{"formula": "monoclinic Ba3 In10 O20 Ti1", "sg": "C2/m, No. 12", "xc": "ML-r2SCAN", "remark": "without LO-TO splitting", "maximum zone-center phonon frequency (no LO-TO splitting) [cm^-1]": 700}
{"formula": "Y10Th9Ti6N30", "sg": "C2/m", "case": "N on Th's site", "xc": "ML-r2SCAN with HSE06 band edges", "remark": "further charges may be stable", "(-1/0) defect level above the top of the valence band [eV]": 0.78}
{"formula": "Ni2Si (100) (Pnma)/GaAs (110) (F-43m) interface", "xc": "ML-r2SCAN+rVV10", "remark": "this method failed a lab check", "work per unit area to separate the interface into two free surfaces [J m-2]": 2.03}
{"formula": "La27Ir17Zn", "sg": "P1", "xc": "ML-r2SCAN", "estimated band gap [eV]": 0.00}
{"formula": "triclinic In15 O48 Pb2 Y15", "sg": "P1, No. 1", "case": "(001) face, from the bulk band edges", "xc": "ML-r2SCAN", "ionisation energy [eV]": 5.12}
{"formula": "orthorhombic Ca1 Se4 Y2", "sg": "Pnma, No. 62", "xc": "ML-r2SCAN+rVV10", "remark": "without LO-TO splitting", "maximum zone-center phonon frequency (no LO-TO splitting) [cm^-1]": 252}
{"formula": "tetragonal Al4 Ge3 In1 Ni3 V1", "sg": "I-4m2, No. 119", "xc": "ML-r2SCAN", "ħω_p [eV]": 2.64}
{"formula": "orthorhombic Ca2 Co3 Ge5", "sg": "Ibam, No. 72", "case": "(101) face", "xc": "ML-RPBE", "DFT-RPBE HCOO adsorption energy [eV]": -1.91}